ML estimates for known or invented materials.

Compound & Theory & Remark & Electron barrier from the first layer into the second [eV] \\
\hline
AlSb/GaAs0.3125Sb0.6875 on InP(001) & ML-HSE06 with spin–orbit coupling & this method failed a lab check & -0.24 \\
AlGaAs (Al fraction 0.0625)–AlAsSb (Sb fraction 0.625) heterointerface, coherently strained to (110)-oriented GaAs & ML-HSE06 with spin–orbit coupling & this method failed a lab check & -0.19 \\
InAlP (In fraction 0.875)–GaAsSb (Sb fraction 0.5) heterointerface, coherently strained to (001)-oriented InP & ML-HSE06 with spin–orbit coupling & this method failed a lab check & 0.00 \\
In$_{0.25}$Ga$_{0.75}$As$_{0.0625}$Sb$_{0.9375}$–InGaSb (In fraction 0.125) heterointerface, coherently strained to (001)-oriented GaAs$_{0.3125}$Sb$_{0.6875}$ & ML-HSE06 with spin–orbit coupling & this method failed a lab check & 0.10 \\
Hg0.375Mg0.625S0.8125Te0.1875/GaAs0.25P0.75 on In0.5Al0.5P(001) & ML-HSE06 with spin–orbit coupling & this method failed a lab check & 0.57 \\
GaAsP (P fraction 0.3125)–AlAsP (P fraction 0.125) heterointerface, coherently strained to (110)-oriented Ge$_{0.9375}$Sn$_{0.0625}$ & ML-HSE06 with spin–orbit coupling & this method failed a lab check & 0.14 \\
InP–In$_{0.625}$Al$_{0.375}$As$_{0.625}$P$_{0.375}$ heterointerface, coherently strained to (001)-oriented In$_{0.75}$Al$_{0.25}$As & ML-HSE06 with spin–orbit coupling & this method failed a lab check & 0.19 \\
AlAsP (P fraction 0.1875)–InGaP (In fraction 0.25) heterointerface, coherently strained to (001)-oriented AlAs & ML-HSE06 with spin–orbit coupling & this method failed a lab check & 0.20 \\